These calculated values have been blurred a little, so none is exact

| Formula | Symmetry | System | Functional | Remark | Result |
|---|---|---|---|---|---|
| monoclinic hafnia | P21/c | barium-lutetium pair (BaHf–LuHf) | approximate HSE06 | the host may rearrange around Ba_Hf–Lu_Hf(-1) | (1-/3-) level relative to the valence band maximum 2.03 eV |
| beta-gallium(III) oxide | - | carbon-iron pair (CO–FeGa) | approximate HSE06 | the host may rearrange around C_O–Fe_Ga(+6); C_O–Fe_Ga(+6) may not be converged; the host may rearrange around C_O–Fe_Ga(+5); C_O–Fe_Ga(+5) may not be converged | (6+/5+) level's depth below the conduction band minimum 2.47 eV |
| α-aluminum oxide | R-3c | carbon-carbon pair (CAl–CAl) | approximate HSE06 | C_Al–C_Al(-6) may not be converged; the host may rearrange around C_Al(-3) | binding energy of the complex (positive means attraction) for n-type limit, EF = Ec 3.34 eV |
| baddeleyite (zirconium dioxide) | - | fluorine-vacancy pair (FO–VZr) | approximate HSE06 | the host may rearrange around F_O–v_Zr(0); F_O–v_Zr can rearrange into a lower defect; the host may rearrange around v_Zr(0); v_Zr can rearrange into a lower defect | binding energy of the complex (positive means attraction) for neutral pair from neutral constituents 3.54 eV |